Output of a DFT surrogate.

- orthorhombic zinc tin nitride (Pmc21): ML-HSE06 with spin-orbit coupling where it matters, over all directions electron effective mass 0.112 m_e
- orthorhombic Ag3Sn(001)/tetragonal InGaP2(100) [zincblende (110)] contact: ML-r2SCAN+rVV10 with HSE06 band edges (remark: this method failed a lab check) electron barrier 1.02 eV
- V4As3 on O-terminated diamond(001): ML-r2SCAN with HSE06 band edges (remark: this method failed a lab check) electron barrier 3.00 eV
- monoclinic Be3Ge2N12Si4Zn3 (Cc): ML-DFT-HSE06 static dielectric constant 9.2
- tetragonal MnPd3(116) surface (I4/mmm): ML-DFT-r2SCAN work function 4.67 eV
- monoclinic Ca2O8Si3(31-1) surface (C2/m): ML-DFT-r2SCAN ionization potential 6.50 eV
- triclinic Ag4GeP14Sr5Zn(10-1) surface (P1): ML-DFT-PBEsol ionization potential 3.89 eV
- a-La0.4Ti0.24Zr0.22Sc0.14O1.73: ML-DFT-r2SCAN (remark: a learned potential made the glass) static dielectric constant 23.9
- amorphous ScYO3/GaN: ML-r2SCAN with hybrid band edges (remark: a learned potential made the glass; this method failed a lab check) electron barrier 1.55 eV
- amorphous silicon hafnium oxynitride (Hf/(Si+Hf) = 0.29, N/(N+O) = 0.49): ML-DFT-r2SCAN (remark: a learned potential made the glass) static dielectric constant 10.1
- tetragonal Ag2BaO2 (I41/amd), C substituting for O (C_{O}): ML-DFT-HSE06 (remark: further charges may be stable) transition level above valence band (+1/0) 1.48 eV
- monoclinic Sr2B2O5(101) grown on tetragonal CuGaS2(110): ML-r2SCAN+rVV10 with HSE06 band edges valence offset (film less substrate) -2.57 eV
- orthorhombic Ca4Cd3Cu (Pmm2): ML-DFT-r2SCAN plasma frequency 4.42 eV
- MgZnSe2 (Pna21), Se on Zn's site, in the growth that favours it most: ML-r2SCAN+rVV10 with HSE06 band edges (remark: further charges may be stable) formation energy with Fermi level in mid gap 1.72 eV
- amorphous Si48Mg47Zr5 oxide: ML-r2SCAN with HSE06's shift (remark: a learned potential made the glass; this method failed a lab check) estimated Tauc gap 5.85 eV
- NbCo6SiSbP2 (P-4m2): ML-DFT-HSE06 estimated band gap 0.00 eV
- In0.1875Al0.75Ga0.0625As0.1875P0.8125/AlP0.25As0.75 heterostructure, coherently strained to (001)-oriented InP: ML-HSE06 + spin-orbit coupling (remark: this method failed a lab check) hole barrier from the first layer into the second -0.06 eV
- P42/mnm MnF2(110) on Cmcm BaZnOS(010): ML-r2SCAN+rVV10 with HSE06 band edges valence offset (film less substrate) -0.74 eV
- cubic Cd3Nb(111) surface (Pm-3m): ML-RPBE adsorption energy of H by RPBE -0.40 eV
- Ca0.5Sr0.5SnO3/Ag0.5Na0.5TaO3 heterostructure, coherently strained to (001)-oriented K0.5Ag0.5SbO3: an ML model of a dielectric-dependent hybrid + spin-orbit coupling (remark: this method failed a lab check) hole barrier from the first layer into the second -1.12 eV
- Bi4O5Br2 (P-1): ML-r2SCANh (remark: without LO-TO splitting) highest zone-center phonon 649 cm-1
- P41212 SiO2(100) on I-42d CuBSe2(101), fit 2: ML-r2SCAN+rVV10 (remark: this method failed a lab check) work of separation 1.65 J/m²
- monoclinic CaMgNi3O8Zn3 (Cm): ML-r2SCAN+U and HSE06 electronic permittivity 4.09
- triclinic Hg2Sb2Se3Te (P-1): ML-r2SCANh electronic permittivity 14.3
- V3ZnN (Cmcm): ML-r2SCAN+rVV10 shear modulus 96 GPa
- CaMgSi (Cmmm): ML-r2SCAN+rVV10 estimated band gap 0.00 eV
- amorphous Ge4Se96: ML-DFT-r2SCAN (remark: a learned potential made the glass) static dielectric constant 8.0
- cubic Co4HfTa (F-43m): ML-PBEsol + spin-orbit coupling resistivity at 300 K 52 μΩ cm
- amorphous As30Ge17Ga6S47: an ML model of a learned potential density 3.42 g/cm³
- tetragonal AuIn4(213) surface (I41/a): ML-DFT-r2SCAN work function 4.05 eV
- monoclinic BaNaO3Y (P21/m): ML-DFT-HSE06 electronic permittivity 3.36
- TlB2NO7 (Pna21): ML-DFT-r2SCAN mean linear thermal expansion at 300 K 12.6 ppm/K